To the reader: each result here is what a machine-learned model estimates the named functional would give, not a calculation or measurement. Some random noise has been added.

The value we adopt for the surrogate HSE06 neutral complex binding energy of the Ta_Sn substitutional defect and an empty Sn lattice site on neighbouring sites in rutile SnO2 is 2.73 eV.
According to surrogate HSE06, the pair binding energy (neutral charge states, negative if unbound) for the Ti_B substitutional defect next to the Ag interstitial in cubic BN equals 1.19 eV.
When cubic BN containing the Au interstitial and substitutional Ba on the B site as nearest neighbours (remark: all defects neutral) is treated with surrogate HSE06, the defect-defect binding energy is 2.5 eV.
Q: What is the surrogate HSE06 defect-defect binding energy for one Ti atom in place of a host Ge atom and a single Cu atom replacing Ge in adjacent positions in the rutile GeO2 lattice (remark: all defects neutral)? A: 0.2 eV.
